Approximate values from a learned model for known or invented materials (not simulated directly).

## Sb$_5$PdPt$_2$ (I4/mcm, no. 140)
ML-DFT (r2SCAN) results
electronic density of states at the Fermi level N(E$_F$): 0.46 per eV per atom

## MgRu$_3$Si$_2$ (P6/mmm, no. 191)
ML-DFT (r2SCAN) results
magnon bandwidth W: 414 meV